Compound & Symmetry & Theory & Result \\
\hline
RaMo2(PO4)2 & P21/m & ML-DFT-r2SCAN & electron density of states mass 5.4 m_e \\
VSbP & P1 & ML-r2SCAN+rVV10 & width of hyperbolic range 0.000 eV \\
Ca₂VO₃ & C2/c & ML-r2SCAN+U & log moment slope with log volume 0.23 \\
Mg2Sn3S3 & P-1 & ML-DFT-r2SCAN & zero point energy 31.5 meV/atom \\
Mn₇GaN₂ & P4/mmm & ML-DFT-r2SCAN & interband ε2 (0.5 eV) 36.8 \\
Sc3Cu2Ga & P-3m1 & ML-DFT-r2SCAN & elastic constant (C11) 168 GPa \\
HfIn₂Ni₆As₆Ru₃ & P-4 & ML-DFT-r2SCAN & largest atomic moment 0.334 μB \\
ZrAuZnGa & Pmmm & ML-DFT-r2SCAN & permittivity at 633 nm (ε1) 2.2 \\